Values estimated by a neural network for real and hypothetical materials (not calculations):

compound & space group & case & theory & remark & result \\
\hline
Cu$_{2}$HgSiTe$_{2}$S$_{2}$ & C2, #5 & interstitial H atom (H$_{\mathrm{i}}$) & an ML model of the study of a defect (r²SCAN, against HSE06's band edges) & further charges may be stable & defect's formation energy in mid-gap, under the growth that favours it 1.53 eV \\
Li (110)/C-terminated W$_{2}$C (110) interface & - & - & ML-r²SCAN+rVV10 & this method failed a lab check & work of separation 2.50 J/m² \\
NbPd$_{3}$/BP (110) & - & - & ML-r²SCAN & - & interface energy 1.54 J/m² \\
Mg$_{2}$Fe$_{5}$CoBO$_{14}$ & Pnma, #62 & - & ML-r²SCAN+U and HSE06 & - & static dielectric constant 14.8 \\
Tl3VSe4 & I-43m & (100) surface, from the bulk band edges & ML-r²SCAN+rVV10 & - & ionization potential 6.18 eV \\
Cu4AmO & C2/c & (20-1) surface & ML-r²SCAN & - & work function 3.60 eV \\
VPd3W3C6 & I-42m & - & ML-r²SCAN & - & formation energy -0.01 eV per atom \\
Nd$_{5}$AgSe$_{8}$ & I$\bar{4}$, #82 & - & ML-DD-r²SCANH with spin-orbit coupling & 4f levels left out & predicted band gap 2.11 eV \\
film of PdAl on a-SiO$_{2}$ & - & - & ML-r²SCAN & a learned potential made the glass & unrelaxed work of separation 0.46 J/m² \\
PbTiO$_{3}$/LaAl$_{0.5}$Sc$_{0.5}$O$_{3}$ interface grown on SrTiO$_{3}$(001) & - & - & an ML model of a dielectric-dependent hybrid with spin–orbit coupling & this method failed a lab check & electron barrier from the first layer into the second 2.83 eV \\
hexagonal Sr (0001) on a monoclinic GdNbO$_{4}$ (010) substrate & - & - & ML-r²SCAN+rVV10 with HSE06 band edges & this method failed a lab check; 4f levels left out & electron barrier 0.47 eV \\
W$_{3}$Os & Pm$\bar{3}$n, #223 & (110)-oriented surface & ML-r²SCAN & - & surface energy 3.52 J/m² \\
MoAsO$_{4}$·H$_{2}$O & C2/c, #15 & - & ML-HSE & - & predicted band gap 3.13 eV \\
SnSe monolayer/HfSiS interface & - & - & ML-r²SCAN+rVV10 with HSE06 band edges & this method failed a lab check & electron barrier 1.30 eV \\
ZrGeTe$_{3}$S & Cmc2$_{1}$, #36 & - & ML-r²SCAN and r²SCAN+rVV10 & - & electronic permittivity 11.4 \\
a-Si$_{0.94}$Mg$_{0.06}$O$_{1.073}$N$_{0.578}$ & - & - & ML-r²SCAN & a learned potential made the glass & formation energy -2.15 eV/atom \\
C$_{24}$H$_{16}$O$_{4}$ & C2, #5 & Va$_{\mathrm{O}}$ migration, ion charge: -2, path: the easiest & ML-HSE06 on a learned potential's paths & - & migration barrier 1.20 eV \\
a-In$_{20}$Sb$_{18}$Se$_{62}$ (at.%) & - & - & ML-r²SCAN with HSE06's shift & a learned potential made the glass; this method failed a lab check & predicted Tauc gap 1.43 eV \\
Fm-3m ThO2(111) on R-3m RbErO2(10-14) & - & - & ML-r²SCAN+rVV10 with HSE06 band edges & 4f levels left out & valence offset (film less substrate) -0.50 eV \\
K3CoI5 & Pnma & - & ML-r²SCAN+U+rVV10 & - & hole mass 3.5 m_e \\
RbCdBiBr6 & P-31c & - & ML-HSE & - & predicted band gap 4.26 eV \\
Gd$_{4}$Dy$_{2}$Se$_{6}$O$_{3}$ & P2$_{1}$/c, #14 & - & ML-HSE & 4f levels left out & predicted band gap 2.50 eV \\
Na$_{2}$La$_{2}$Hg$_{3}$ & I4/mmm, #139 & (101)-oriented surface & ML-r²SCAN+rVV10 & - & work function 2.92 eV \\
Ni$_{8}$Mn$_{2}$As & Immm, #71 & - & ML-r²SCAN & - & plasma frequency 3.57 eV \\